Rough figures, taken from calculations and perturbed at random

approximate HSE06 run on silicon, nearest-neighbor pair of Te at a Si site and a Sn atom occupying a Si site finished: energy of the +2/+1 transition below the conduction band bottom = 0.41 eV
approximate HSE06 run on cubic Y2O3 (space group Ia-3), Ca_Y-F_O pair finished: depth of the +1/0 level below the CBM = 5.71 eV